ML-PBEsol predicts that V5Zn2Si3 (R-3m) has a resistivity at 300 K of 50 μΩ cm.
ML-r2SCAN predicts that cubic ScGa3 (Pm-3m) has a resistivity at 300 K of 12.3 μΩ cm.
ML-r2SCAN gives rhombohedral Ba2Zn17 (R-3m) a resistivity at 300 K of 31.6 μΩ cm.
ML-r2SCAN predicts that orthorhombic Ca3Ga2Al9 (Immm) has a resistivity at 300 K of 18.4 μΩ cm.